Compound & Method & Remark & Result \\
\hline
LaGaxIn1−xO3 (x = 0.75)/BaTiO3 heterojunction on a (001) CaZrO3 substrate & an ML model of a dielectric-dependent hybrid with spin–orbit coupling & this method failed a lab check & band offset CBM(BaTiO3) − CBM(LaGa0.75In0.25O3) -1.97 eV \\
BaxPb1−xTiO3 (x = 0.5)/AgTaO3 heterojunction on a (001) BaZrO3 substrate & an ML model of a dielectric-dependent hybrid with spin–orbit coupling & this method failed a lab check & band offset CBM(AgTaO3) − CBM(Ba0.5Pb0.5TiO3) 0.40 eV \\
KxNa1−xNbO3 (x = 0.5)/SrxCa1−xHfO3 (x = 0.5) heterojunction on a (001) PbHf0.75Sn0.25O3 substrate & an ML model of a dielectric-dependent hybrid with spin–orbit coupling & this method failed a lab check & band offset CBM(Sr0.5Ca0.5HfO3) − CBM(K0.5Na0.5NbO3) 2.93 eV \\
BiScO3/CaSnO3 heterojunction on a (001) SrTiO3 substrate & an ML model of a dielectric-dependent hybrid with spin–orbit coupling & this method failed a lab check & band offset CBM(CaSnO3) − CBM(BiScO3) -0.06 eV \\